These calculated values have been blurred a little, so none is exact.

Entry for the zinc–vacancy pair moving on the zirconium sublattice in ZrN (zirconium nitride) (Fm-3m, #225, rock-salt) (remark: The lowest form has the vacancy as far from the guest as the definition allows, so they may repel, and be kept together only by the definition): approximate DFT (r2SCAN) migration energy (Em) for three-dimensional transport = 4.10 eV.
The short answer is that the approximate DFT (r2SCAN) migration energy (Em) for three-dimensional transport for the tungsten–vacancy pair moving on the rhodium sublattice in Rh (rhodium) is about 2.45 eV.
According to approximate DFT (r2SCAN), the migration energy along [0 0 1] for Li(i) diffusion in GeO2 (germanium dioxide) (P3121, #152, α-quartz, q = +1) equals 0.61 eV.
With approximate DFT (r2SCAN), the migration energy (Em) for three-dimensional transport for Na(i) diffusion in SrTiO3 (strontium titanate) (I4/mcm, #140, tetragonal, q = +1) is about 0.81 eV.
According to approximate hybrid DFT (HSE06), the Em in the (0 0 1) plane for H(i) diffusion in LaAlO3 (lanthanum aluminate) (R-3c, #167, rhombohedral, q = -1) equals about 1.61 eV.
Using approximate DFT (r2SCAN), we find that the migration energy along [0 1 0] for Ag(i) diffusion in YF3 (yttrium fluoride) (Pnma, #62, orthorhombic, q = 0, unpaired electrons: 1) is 0.38 eV.
Density functional theory with approximate hybrid DFT (HSE06) puts the migration energy (Em) for three-dimensional transport for Ti(i) diffusion in Sc2O3 (scandium oxide) (Ia-3, #206, bixbyite, q = +4) (remark: r2SCAN's barrier changed by -0.44 eV from the smaller supercell to the larger, so it may not be converged in the cell's size; In r2SCAN a form with the displaced host atom further from the guest, or the host further rearranged, lies up to 0.1 eV below the lowest compact form) at about 1.96 eV.
Approximate hybrid DFT (HSE06) puts the migration energy along [1 0 1] for Ta(i) diffusion in ZrO2 (zirconia) (P21/c, #14, monoclinic, q = +5) (remark: The lowest form's or the saddle's largest moves, in the smaller cell and then in HSE06, add up to over 0.8 Å, so HSE06's value is less sure) at 2.39 eV.
With approximate hybrid DFT (HSE06), the migration energy (Em) for three-dimensional transport for La(i) diffusion in ZnS (zinc sulfide) (F-43m, #216, zinc-blende, q = +3) is about 0.71 eV.
The table lists the approximate hybrid DFT (HSE06) migration energy (Em) for three-dimensional transport for the antimony–vacancy pair moving on the arsenic sublattice in AlAs (aluminum arsenide) (q = +1) (remark: The lowest form's or the saddle's largest moves, in the smaller cell and then in HSE06, add up to over 0.8 Å, so HSE06's value is less sure) as 2.68 eV.
With exchange and correlation described by approximate hybrid DFT (HSE06), the migration energy along [1 0 0] for In(i) diffusion in ordered Hf0.5Zr0.5O2 (Pc, #7, ordered ferroelectric, q = +3) (remark: r2SCAN's barrier changed by +0.40 eV from the smaller supercell to the larger, so it may not be converged in the cell's size) is 2.1 eV.
Checked the approximate DFT (r2SCAN) migration energy (Em) for three-dimensional transport for Mg migration by the interstitial mechanism in LaAlO3 (R-3c, rhombohedral, charge +2) (remark: 2 of the search's elastic bands or relaxations gave no result, which could hide a lower path) and got 0.85 eV.
System: Sb(i) diffusion in GaP (gallium phosphide) (q = +1); functional: approximate DFT (r2SCAN); migration energy (Em) for three-dimensional transport: about 1.04 eV.
